Rough figures, taken from calculations and perturbed at random

approximate HSE predicts that an O<sub>i</sub>-O<sub>i</sub> pair in corundum (Al<sub>2</sub>O<sub>3</sub>) has a (0/+) CTL above the VBM of 1.64 eV.